Approximate values from a learned model (not calculations)

Ge/SiO0.44N1.04 interface | ML-r2SCAN with hybrid band edges (remark: a learned potential made the glass; this method failed a lab check) | electron barrier: 3.11 eV